Surrogate-model predictions

HfTe3(001) (P21/m) on top of ZrGe2(021) (Cmcm) was studied in surrogate r²SCAN+rVV10, where its work of separation per unit area equals 0.7 J/m².
Pa-3 PdSb2(111) on Im-3m Mo(100) was studied in surrogate r²SCAN+rVV10, where its work of separation per unit area equals 3.5 J/m².
Within surrogate r²SCAN+rVV10, Ag2BaSnS4(100) (I222) on top of SrF2(111) (Fm-3m) is found to have a work of separation per unit area of 0.5 J/m².
RuO2(110) (P42/mnm) on top of ThN(100) (Fm-3m) was studied in surrogate r²SCAN+rVV10, where its work of separation per unit area equals 4.5 J/m².
Hf2Si(001) (I4/mcm) on top of SnO2(100) (P42/mnm) was studied in surrogate r²SCAN+rVV10 (remark: this method failed a lab check: work of separation), where its work of separation per unit area equals 4.6 J/m².
Ni3Sn4(20-1) (C2/m) on top of Cd(10-11) (P63/mmc) was studied in surrogate r²SCAN+rVV10, where its work of separation per unit area equals 1.7 J/m².
Mo3Ge(100) (Pm-3n) on top of AlF3(01-12) (R-3c) was studied in surrogate r²SCAN+rVV10 (remark: this method failed a lab check: work of separation), where its work of separation per unit area equals 0.9 J/m².
Within surrogate r²SCAN+rVV10, P63/mmc AuSn(10-11) on P63/mmc PdTe(10-10) is found to have a work of separation per unit area of 1 J/m².
Within surrogate r²SCAN+rVV10, Co(0001) on TiAl-ended Ti3AlC(111) (antiperovskite structure) (remark: this method has passed no lab check, and failed one on pairs that react) is found to have an interface separation energy of 4.7 J/m².
Within surrogate r²SCAN+rVV10, Fe3Al(110) (Fm-3m) on top of LaScO3(001) (Pnma) (remark: this method failed a lab check: work of separation) is found to have a work of separation per unit area of 1.8 J/m².
Within surrogate r²SCAN+rVV10, Pa(110) (I4/mmm) on top of V3Si(100) (Pm-3n) is found to have a work of separation per unit area of 3.9 J/m².
Fm-3m Ni(110) on I4/mmm NbGa3(101) was studied in surrogate r²SCAN+rVV10, where its work of separation per unit area equals 4.3 J/m².